A Ca-site vacancy (V(Ca)) in CaGa2Sb2O7 (R32, rhombohedral) (at the allowed chemical potentials that minimize its formation energy) was studied in ML-r²SCAN with HSE06 band edges (remark: further charges may be stable), where its defect formation energy with EF halfway between the VBM and CBM equals 3.21 eV. Within ML-r²SCAN+rVV10 with HSE06 band edges, AgMg (110) in contact with rock salt-structured BaO (001) is found to have an electron Schottky barrier of 1.02 eV. the InP/InGaAs (In content 56.25%) interface on Zn0.125Cd0.875Se(001) was studied in ML-HSE06 + spin-orbit coupling (remark: this method failed a lab check), where its conduction band discontinuity ΔEc (positive if higher in In0.5625Ga0.4375As) equals -0.37 eV. Within ML-HSE06 + spin-orbit coupling, Cd0.125Zn0.875O/Al0.6875Ga0.3125N on GaN(10−10) (remark: this method failed a lab check) is found to have a valence band discontinuity ΔEv (positive if higher in Cd0.125Zn0.875O) of 0.52 eV. Within ML-r²SCAN+rVV10, amorphous Mg41H19N40 at 2.266 g/cm³ (remark: a learned potential made the glass) is found to have a modulus of elasticity in tension of 125 GPa. The (301) surface of PtAlTe4 (C2/m) was studied in ML-r²SCAN+rVV10, where its E_surf equals 0.39 J/m². Within ML-r2SCAN meta-GGA, AuZrRu2 (P-3m1, trigonal) is found to have a free-carrier plasma frequency of 4.59 eV. Within ML-r²SCAN+U, MnHf(SO4)3 (R3c, rhombohedral) is found to have a shear modulus G of 24.1 GPa. Within ML-r2SCAN meta-GGA, Sc4Ti15Mn8Hg2N11 (P-4, tetragonal) is found to have a shear modulus G of 102 GPa. H in an interstitial position (H(i)) in lithium tetraiodoindate (LiInI4) (P2_1/c, monoclinic) was studied in ML-HSE06 hybrid DFT (remark: further charges may be stable), where its transition level ε(+/0) measured from the VBM equals 1.86 eV. Within an ML model of the study of adsorption in HSE06 (starting from r²SCAN's structures), the (10-10) facet of HfAs (P6_3/mmc, hexagonal) is found to have a S adsorption energy (HSE06) of -2.44 eV. Within ML-r2SCAN meta-GGA, the a-SiO2/a-HfO2 heterostructure with a ternary oxide interlayer of 75 cation% Ga and 25 cation% In (remark: a learned potential made the glass; this method failed a lab check; the HfO2 is largely crystalline) is found to have a threshold voltage shift ΔVth of 0.047 V.